cubic Ir$_{2}$ZnIn (Fm$\bar{3}$m) by ML-DFT (r2SCAN) → elastic modulus c$_{12}$ 173 GPa
AuInSe2 (I-42m) by ML-hybrid DFT (HSE06) → birefringence magnitude 0.134
tetragonal SrV$_{2}$Ga$_{2}$ (I4/mmm) by ML-DFT (r2SCAN) → width of the hyperbolic frequency range 0.000 eV
Cu$_{3}$Sn(100)/Ho(10$\bar{1}$1) interface, coincidence cell 3 by ML-r2SCAN+rVV10 → V$_{CPD}$ 1.42 eV
cubic Sc$_{2}$CaSe$_{4}$ (Fd$\bar{3}$m) by ML-r2SCAN and r2SCAN+rVV10 → lattice contribution to the static dielectric constant 7.8
FrRbNaLiCd2Se4 (P3m1) by ML-DFT (r2SCAN) → maximum piezoelectric energy-harvesting figure of merit (FOM) 0.54 GPa
CuAlO(SbO4) (P21/c), (100) surface by ML-DFT (r2SCAN) → E$_{SS}$ − E$_{V}$ (filled surface states) 0.225 eV
monoclinic MgZn$_{2}$Te$_{3}$ (Cc) by ML-r2SCAN+rVV10 and r2SCAN → maximum effective transverse piezoelectric coefficient e$_{31}$,f 0.042 C/m²
rhombohedral Pt$_{2}$Au$_{6}$Ga$_{3}$ (R$\bar{3}$c) by ML-DFT (r2SCAN) → interband imaginary permittivity ε″ at 0.5 eV 94
orthorhombic MgFeMoO$_{4}$ (Imma) by ML-r2SCAN+U shifted to the HSE06 gap → estimated offset of the absorption onset above the band gap 0.300 eV
monoclinic ZnGe$_{2}$F$_{6}$ (P2$_{1}$/c) by ML-r2SCAN+U → estimated direct-gap volume deformation potential a$_{V}$ 0.88 eV
MnAl2GeO6 (R3) by ML-r2SCAN+U → ΔE to next VB (same spin) 0.010 eV
orthorhombic ordered Ba$_{0.5}$Ca$_{0.5}$Ge$_{2}$ (Immm) by ML-DFT (r2SCAN) → minimum plasma frequency 2.96 eV
cubic HoPdSiAl (F$\bar{4}$3m) by ML-DFT (r2SCAN) → imaginary part of the relative permittivity at 633 nm 17.2
triclinic Se$_{10}$H$_{10}$I$_{2}$Cu$_{2}$Ir$_{2}$ (P$\bar{1}$) by ML-r2SCAN+SOC → linear spin-splitting coefficient of the conduction band 0.0000 eV Å
trigonal MgBe$_{4}$Se$_{2}$S$_{3}$ (P3m1) by ML-r2SCAN+rVV10 → cohesive energy 4.35 eV/atom